# Properties predicted by machine learning for real and hypothetical materials (not calculations)

We ran ML-RPBE on a (021)-oriented surface of orthorhombic Ti3NbSn2 in Cmmm, orthorhombic and found that its E_ads(C) from RPBE is 0.86 eV.
We ran ML-DFT-r2SCAN on the (210) surface of YbFe5P3 in Pnma and found that its energy of sulfur adsorption with the regularized-restored SCAN (r²SCAN) functional is -2.15 eV.
When a (0001)-oriented surface of hexagonal Zn3Si in P63/mmc, hexagonal is calculated with ML-DFT-r2SCAN, the energy of hydrogen adsorption with the regularized-restored SCAN (r²SCAN) functional is 0.22 eV.
We ran ML-DFT-r2SCAN on a (010)-oriented surface of triclinic LiCo2TeO6 in P1, triclinic and found that its energy of hydrogen adsorption with the regularized-restored SCAN (r²SCAN) functional is -1.48 eV.
When the (001) surface of Tl2Ti3O7 in P21/m is calculated with ML-DFT-r2SCAN, the energy of chlorine adsorption with the regularized-restored SCAN (r²SCAN) functional is 0.73 eV.
We ran ML-DFT-r2SCAN on the (001) surface of CaMgGa3 in Cmcm and found that its energy of oxygen adsorption with the regularized-restored SCAN (r²SCAN) functional is -1.61 eV.
When a (001)-oriented surface of tetragonal BiOAt in P4/nmm, tetragonal is calculated with an ML model of the study of adsorption in HSE06+D4 (starting from r2SCAN+rVV10's structures), the CO adsorption energy (HSE06+D4) is -0.22 eV.
When the (100) surface of La4CaTe3 in Pm-3m is calculated with ML-RPBE, the E_ads(N) from RPBE is -1.55 eV.
When the (0001) surface of BiSe in P-3m1 is calculated with ML-RPBE, the ΔE_CO* (RPBE) is 0.06 eV.
When a (11-1)-oriented surface of monoclinic AgHgSe in C2/m, monoclinic is calculated with ML-DFT-r2SCAN, the H2O adsorption energy using the regularized-restored SCAN (r²SCAN) functional is -0.43 eV.
When a (210)-oriented surface of tetragonal Ba5Zn3O in P4/nmm, tetragonal is calculated with ML-DFT-r2SCAN, the OH adsorption energy using the regularized-restored SCAN (r²SCAN) functional is -2.19 eV.
We ran an ML model of the study of adsorption in HSE06 (starting from r2SCAN's structures) on a (102)-oriented surface of tetragonal BeB2S4 in I-4, tetragonal and found that its S adsorption energy (HSE06) is 0.61 eV.
We ran ML-RPBE on a (121)-oriented surface of orthorhombic La3Au4Ge4 in Immm, orthorhombic and found that its E_ads(H) from RPBE is -0.07 eV.
We ran ML-DFT-r2SCAN on a (010)-oriented surface of orthorhombic HfSi in Cmcm, orthorhombic and found that its energy of chlorine adsorption with the regularized-restored SCAN (r²SCAN) functional is -2.13 eV.
We ran an ML model of the study of adsorption in HSE06+D4 (starting from r2SCAN's structures) on the (11-21) surface of V14Cu9Sn2O3 in P3m1 and found that its ΔE_ads of S (HSE06-D4) is -3.23 eV.
We ran an ML model of the study of adsorption in HSE06 (starting from r2SCAN's structures) on a (111)-oriented surface of tetragonal SmPd3In in P4mm, tetragonal and found that its F adsorption energy (HSE06) is -1.28 eV.